tetragonal ordered Cd0.2Mg0.8O (I-4m2), temp. 300 K
functional: ML-DFT-r2SCAN
median relaxation time τ of the heat carriers: 10 ps

monoclinic KNbNd2O6 (C2/m), temp. 300 K
functional: ML-DFT-r2SCAN
median relaxation time τ of the heat carriers: 12 ps

TlFePO4 (Pnma), at 300 K
functional: ML-r2SCAN+U
median relaxation time τ of the heat carriers: 2.1 ps

triclinic AsCaPS6Si (P1), temp. 300 K
functional: ML-r2SCAN+rVV10
median relaxation time τ of the heat carriers: 5 ps

triclinic ordered CaZr0.5Ti0.5SiTe5 (P-1), temp. 300 K
functional: ML-DFT-r2SCAN
median relaxation time τ of the heat carriers: 10 ps

tetragonal AgGaGeSe4 (I-4), temp. 300 K
functional: ML-r2SCAN+rVV10
median relaxation time τ of the heat carriers: 31 ps

orthorhombic AgCaLaS3 (Pnma), temp. 300 K
functional: ML-DFT-r2SCAN
median relaxation time τ of the heat carriers: 9 ps

orthorhombic CsDySe3Zn (Cmcm), temp. 300 K
functional: ML-r2SCAN+rVV10
median relaxation time τ of the heat carriers: 10 ps

Ag2ZnSiSe2S2 (C2), at 300 K
functional: ML-DFT-r2SCAN
median relaxation time τ of the heat carriers: 5 ps

hexagonal AgGeS7Sc3 (P63), temp. 300 K
functional: ML-DFT-r2SCAN
median relaxation time τ of the heat carriers: 7 ps

NiCo(WO3)2 (C2), at 300 K
functional: ML-r2SCAN+U
median relaxation time τ of the heat carriers: 12 ps

ScGeF7 (C2), at 300 K
functional: ML-DFT-r2SCAN
median relaxation time τ of the heat carriers: 3.3 ps

cubic Al2Ge (Fm-3m), temp. 300 K
functional: ML-DFT-r2SCAN
median relaxation time τ of the heat carriers: 7 ps

monoclinic Ba3O9OsTaY (C2/m), temp. 300 K
functional: ML-DFT-r2SCAN
median relaxation time τ of the heat carriers: 5 ps

monoclinic ordered AlSb0.75As0.25 (C2/m), temp. 300 K
functional: ML-r2SCAN+rVV10
median relaxation time τ of the heat carriers: 120 ps

orthorhombic F6Mg2Rh (Pnnm), temp. 300 K
functional: ML-DFT-r2SCAN
median relaxation time τ of the heat carriers: 10 ps

triclinic Bi2O9Sb2W (P-1), temp. 300 K
functional: ML-r2SCAN+rVV10
median relaxation time τ of the heat carriers: 6 ps

cubic Br4Cu3Ho3 (I-43d), temp. 300 K
functional: ML-DFT-r2SCAN
median relaxation time τ of the heat carriers: 10 ps

monoclinic Br10In5PuV (P21/c), temp. 300 K
functional: ML-r2SCAN+U+rVV10
median relaxation time τ of the heat carriers: 5 ps

monoclinic BeLi2S4Si (Pc), temp. 300 K
functional: ML-r2SCAN+rVV10
median relaxation time τ of the heat carriers: 26 ps

triclinic Cr3O8Sr2 (P-1), temp. 300 K
functional: ML-r2SCAN+U
median relaxation time τ of the heat carriers: 11 ps

monoclinic InIrO6Sr2 (P21/c), temp. 300 K
functional: ML-DFT-r2SCAN
median relaxation time τ of the heat carriers: 8 ps

rhombohedral Ag6Ba2O8RaSi (R3m), temp. 300 K
functional: ML-DFT-r2SCAN
median relaxation time τ of the heat carriers: 5 ps

rhombohedral CaNiO8Pt3 (R-3m), temp. 300 K
functional: ML-r2SCAN+U
median relaxation time τ of the heat carriers: 25 ps

orthorhombic Ba9Ca3MnSb6Te22 (Pnc2), temp. 300 K
functional: ML-r2SCAN+rVV10
median relaxation time τ of the heat carriers: 8 ps

AgHg2GaTe4 (I-42m), at 300 K
functional: ML-r2SCAN+rVV10
median relaxation time τ of the heat carriers: 8 ps

SrCd2Se3 (Imm2), at 300 K
functional: ML-r2SCAN+rVV10
median relaxation time τ of the heat carriers: 8 ps

monoclinic AgInMgSe3 (P21), temp. 300 K
functional: ML-r2SCAN+rVV10
median relaxation time τ of the heat carriers: 16 ps

NaFePS4 (Pnma), at 300 K
functional: ML-r2SCAN+U
median relaxation time τ of the heat carriers: 4 ps

orthorhombic Ba2BiCdSb (Cmc21), temp. 300 K
functional: ML-r2SCAN+rVV10
median relaxation time τ of the heat carriers: 15 ps

AgZnLaS3 (Cm), at 300 K
functional: ML-r2SCAN+rVV10
median relaxation time τ of the heat carriers: 9 ps

monoclinic HfSe4V2 (Cm), temp. 300 K
functional: ML-DFT-r2SCAN
median relaxation time τ of the heat carriers: 21 ps